* Ta3Ag2 in Cmmm: ML-DFT-r2SCAN DOS at the Fermi level 0.58 per eV per atom